Surrogate-model predictions

When P63/m Ti3Se4(10-10) on Fm-3m Rh(111) is calculated with ML-predicted r2SCAN+rVV10, the work of separation is 2.39 J/m².